At the ML-r2SCAN+rVV10 level, La3AuGeSe7 (P63) shows an electron mass (in the ab plane) of 1.1 m_e.

According to ML-r2SCAN, KAcV2O7 (P4/mmm) has an electron mass (in the ab plane) of 1.8 m_e.

According to ML-r2SCAN+U, MnSrTeO6 (P-31c) has an electron mass (in the ab plane) of 7 m_e.

According to ML-r2SCAN, cesium silver tantalum oxide (CsAg6TaO6) (R-3m) has an electron mass (in the ab plane) of 0.7 m_e.

According to ML-r2SCAN+rVV10, BaHBr (P4/nmm) has an electron mass (in the ab plane) of 0.4 m_e.

According to ML-r2SCAN+rVV10, Cs6YFeCu2Br12 (R3) has an electron mass (in the ab plane) of 21 m_e.

According to ML-r2SCAN, LaGdZn2Sb2O2 (P4mm) has an electron mass (in the ab plane) of 0.21 m_e.

According to ML-r2SCAN, sodium scandium tin sulfide (Na3Sc3SnS8) (R-3m) has an electron mass (in the ab plane) of 0.4 m_e.